# Learned estimates of DFT results for real and hypothetical materials (not simulated directly)

Calculations on Ba4Mg4Zn2Si3Ag3Sn4 (P42/nnm) with ML-DFT (r2SCAN) yield an A^U of 0.215.

Calculations on Sc$_2$Pt$_2$In$_3$Zn (Cm) with ML-DFT (r2SCAN) yield an A^U of 1.30.